Values estimated by a neural network for real and hypothetical materials (not calculations)

Q: What does ML-r2SCAN give for trigonal LaHfSbO6 (space group P312)?
A: The shear modulus G is 57 GPa.

Task: estimate the ML-r2SCAN+rVV10 result for tetragonal CsPbIBr2 (cesium lead iodide dibromide) (space group P4/mbm).
Answer: shear modulus G 9 GPa